Estimates, from a fitted model

# ML-estimated formation energy [eV/atom]; ML-estimated Debye temperature [K]; ML-estimated Young modulus [gigapascals]
K2Sn3 = -0.27 170 25.2
Li1.12In0.88 = -0.26 270 55
Bi3Zn12Cl7S13 = -0.9 240 55
SrSb2 = -0.70 200 48.7
Pt3Ga2 = -0.59 260 165
SrYSiO4Cl = -3.4 430 112
BiOCl0.48Br0.52 = -1.3 180 65
BaY2MgO5 = -3.5 460 180